Machine-learning estimates, not calculations

bixbyite Y2O3, silicon in place of one yttrium atom next to an extra, interstitial nickel atom by ML-HSE06 (remark: shallow levels aren't counted) => distance of the +1/-1 level below the conduction band 1.12 eV
zinc-blende InP in F-43m, In vacancy as a nearest neighbour of the I_P substitutional defect by surrogate HSE06 (remark: shallow levels aren't counted) => transition level below conduction band (+1/0) 1.16 eV
silicon, substitutional Ge on the Si sublattice beside Ag replacing a Si atom by estimated HSE06 (remark: shallow levels aren't counted) => energy of the 0/-1 transition below the conduction band bottom 0.35 eV
monoclinic HfO2, Mn in an interstitial position complexed with vanadium in an interstitial position by ML-estimated HSE06 hybrid DFT (remark: shallow levels aren't counted) => (-/2-) double acceptor level below the conduction band 0.61 eV